Machine-learning estimates for known or invented materials (not calculations).

[ML-DFT-r2SCAN] AuInF6 [No. 216]: mean atomic volume = 16.2 A^3/atom
[ML-r²SCAN+rVV10] Hf3Ni3AgBi12Te3 [No. 157]: mean atomic volume = 27.5 A^3/atom